ML estimates for known or invented materials.

Crystal, Symmetry, System, Functional, Remark, Result
ordered BeTe0.8S0.2 (100) surface, I-4m2, -, ML-r²SCAN+rVV10, -, ionization potential (IP) 5.68 eV
RuAcMg2O6, Pc, -, "ML-r²SCAN+rVV10, quasi-harmonic to first order", -, average linear CTE at 300 K (r2SCAN) 7.8 ×10⁻⁶ K⁻¹
Ag3Cd2Bi3Se8, P-4, -, ML-r²SCAN+rVV10, without LO-TO splitting, highest Γ-point phonon frequency 194 cm^-1
LaAs, P63mc, point defect Ge_La, ML-HSE06 hybrid DFT, further charges may be stable, (0/−1) thermodynamic transition level above the valence band edge 0.53 eV
melt-quenched amorphous Zn0.85In0.08Ga0.07O1.075, -, -, ML-r²SCAN+rVV10, a learned potential made the glass, density (d) 5.64 g/cm³
barium(110) on a Sr-terminated strontium hafnate (010) substrate, -, -, ML-r²SCAN+rVV10 with HSE06 band edges, -, Schottky barrier height for electrons 1.09 eV
FeN (210) surface, Fm-3m, -, ML-r2SCAN meta-GGA, -, E_surf 1.40 J m-2
iridium(111) on a SrO-terminated strontium titanate (001) substrate, -, -, ML-r²SCAN+rVV10 with HSE06 band edges, -, Schottky barrier height for electrons 1.84 eV
Y5Ti6, Cmmm, "Ti migration by the interstitial mechanism, path: the easiest", ML-r²SCAN on a learned potential's paths, -, barrier height for migration 0.51 eV
Ni9IrSe2, P4/mmm, -, ML-r2SCAN meta-GGA, -, plasma frequency ωp 2.86 eV
aluminum(100)/ML tin disulfide contact, -, -, ML-r²SCAN+rVV10, -, rigid work of separation 7.55 J m-2
Ga3Ho4Ge, Pmm2, -, ML-r2SCAN meta-GGA, -, mean linear CTE at 300 K 11.3 ×10⁻⁶ K⁻¹
NdCsTe4, P4/nbm, -, ML-r²SCAN+rVV10, -, bulk modulus B0 29.1 GPa
GaBiO3, R-3c, -, ML-r²SCAN+U, without LO-TO splitting, highest Γ-point phonon frequency 650 cm^-1
BaxCa1−xSnO3 (x = 0.5)/K0.5Ag0.5Nb0.75Sb0.25O3 grown on PrScO3(001), -, -, an ML model of a dielectric-dependent hybrid + SOC, this method failed a lab check, band offset CBM(K0.5Ag0.5Nb0.75Sb0.25O3) − CBM(Ba0.5Ca0.5SnO3) -0.43 eV
MnSrSi, P4/nmm, "neutral point defect Va_Si, Si-rich", ML-r2SCAN meta-GGA, -, defect formation enthalpy ΔHf 2.80 eV